Estimates for ideal, clean interfaces

When cubic SnF₃(100)/rhombohedral KNdS₂(10-14) is calculated with estimated r2SCAN+rVV10, the work of interfacial separation is 0.59 J/m^2.
We ran estimated r2SCAN+rVV10 on P63/mmc Ru(0001) on P-4m2 Ga2AsP(100) [zincblende (110)] (remark: this method failed a lab check: work of separation) and found that its work of interfacial separation is 2.48 J/m^2.
When cubic TiC(100)/tetragonal BiOF(001) is calculated with estimated r2SCAN+rVV10 (remark: this method failed a lab check: work of separation), the work of interfacial separation is 0.69 J/m^2.
We ran estimated r2SCAN+rVV10 on Fd-3m TiW(100) [bcc (100)] on P4/mbm RbAlF4(001) (remark: this method failed a lab check: work of separation) and found that its work of interfacial separation is 0.23 J/m^2.
When P213 CoSi(100) on P63/mmc Dy(0001) is calculated with estimated r2SCAN+rVV10, the work of interfacial separation is 3.62 J/m^2.
When F-43m BP(111)B on P-3m1 Tm2O2S(0001) is calculated with estimated r2SCAN+rVV10, the work of interfacial separation is 1.56 J/m^2.
We ran estimated r2SCAN+rVV10 on cubic Ni₃Ge(111)/rhombohedral PdCoO₂(0001) and found that its work of interfacial separation is 4.49 J/m^2.
When hexagonal Hf₅Si₃(10-10)/cubic Laves phase PrMg₂(111) is calculated with estimated r2SCAN+rVV10, the work of interfacial separation is 2.48 J/m^2.
When orthorhombic ScSi(010)/hexagonal PtSn(10-11) is calculated with estimated r2SCAN+rVV10, the work of interfacial separation is 2.95 J/m^2.
We ran estimated r2SCAN+rVV10 on cubic Nb₃Sn(110)/face-centered cubic Rh(100) and found that its work of interfacial separation is 5.58 J/m^2.
When oP₁₀-CrB₄(001)/monoclinic TaTe₂(20-1) is calculated with estimated r2SCAN+rVV10, the work of interfacial separation is 0.99 J/m^2.
We ran estimated r2SCAN+rVV10 on tetragonal MnGa(001)/rhombohedral MoS₂(0001) (remark: this method failed a lab check: work of separation) and found that its work of interfacial separation is 1.49 J/m^2.
We ran estimated r2SCAN+rVV10 on I41/a CaZnF4(001) on R-3c Ga2O3(01-12) and found that its work of interfacial separation is 1.88 J/m^2.
When hexagonal LaZn₅(0001)/hexagonal TaSi₂(0001) is calculated with estimated r2SCAN+rVV10, the work of interfacial separation is 3.1 J/m^2.
When Fm-3m Ag(111) on Pnnm Pd2B(101) is calculated with estimated r2SCAN+rVV10, the work of interfacial separation is 2.39 J/m^2.
When hexagonal YCu₅(11-21)/tetragonal FeNi(100) is calculated with estimated r2SCAN+rVV10, the work of interfacial separation is 3.67 J/m^2.
When Pm-3m MgPd(111) on F-43m GaP(111)B is calculated with estimated r2SCAN+rVV10 (remark: this method failed a lab check: work of separation), the work of interfacial separation is 2.42 J/m^2.
When kesterite-type Cu₂ZnSnS₄(100)/stannite-type Ag₂ZnSnS₄(001) is calculated with estimated r2SCAN+rVV10, the work of interfacial separation is 0.48 J/m^2.
We ran estimated r2SCAN+rVV10 on MgCu2-type YPt₂(110)/orthorhombic V₆Si₅(011) and found that its work of interfacial separation is 3.58 J/m^2.
We ran estimated r2SCAN+rVV10 on monoclinic Ni₃Sn₄(100)/full-Heusler Co₂FeAl(111) and found that its work of interfacial separation is 3.63 J/m^2.
We ran estimated r2SCAN+rVV10 on Pm-3n Mo3Ga(111) on Fm-3m Ag(110) and found that its work of interfacial separation is 2.95 J/m^2.
When I4/mcm Ni2B(101) on P4/mmm CuAu(110) is calculated with estimated r2SCAN+rVV10, the work of interfacial separation is 3.17 J/m^2.
When P42/mnm SnO2(100) on Pbcm CaNb2O4(011) is calculated with estimated r2SCAN+rVV10, the work of interfacial separation is 2.34 J/m^2.
We ran estimated r2SCAN+rVV10 on tetragonal CoGa₃(100)/α-Ti₃SiC₂(10-12) and found that its work of interfacial separation is 2.62 J/m^2.
We ran estimated r2SCAN+rVV10 on high-temperature BaSiO₃(001)/tetragonal MgH₂(101) and found that its work of interfacial separation is 0.9 J/m^2.
When tetragonal WB(001)/cubic LiZn(111) is calculated with estimated r2SCAN+rVV10, the work of interfacial separation is 2.12 J/m^2.
When Pnma ZrGe(001) on I4/mcm Nb5Ge3(110) is calculated with estimated r2SCAN+rVV10, the work of interfacial separation is 3.1 J/m^2.
We ran estimated r2SCAN+rVV10 on P63/m Ti3Se4(10-10) on Pnnm CaBr2(010) (remark: this method failed a lab check: work of separation) and found that its work of interfacial separation is 0.5 J/m^2.
We ran estimated r2SCAN+rVV10 on hexagonal MoSe₂(0001)/hexagonal CdS(10-10) and found that its work of interfacial separation is 0.28 J/m^2.
When rhombohedral AlF₃(10-14)/B1 NaH(100) is calculated with estimated r2SCAN+rVV10, the work of interfacial separation is 0.46 J/m^2.
When face-centered cubic Ac(111)/rhombohedral Bi(01-12) is calculated with estimated r2SCAN+rVV10, the work of interfacial separation is 1.8 J/m^2.
We ran estimated r2SCAN+rVV10 on trigonal PtSe₂(0001)/orthorhombic Ca₃GeO(110) (remark: this method failed a lab check: work of separation) and found that its work of interfacial separation is 1.13 J/m^2.